Output of a DFT surrogate (not simulated directly)

ML-r2SCAN+rVV10 with HSE06 band edges run on monolayer ZrS2/In(001) interface (remark: this method failed a lab check) finished: electron Schottky barrier = 0.31 eV